Machine-learning estimates, not calculations

{"compound": "HfO2", "space_group": "Pca21", "system": "Li on Hf's site next to interstitial O", "method": "ML-predicted HSE06", "remark": "shallow levels aren't counted", "E_c − ε(-1/0) [eV]": 4.71}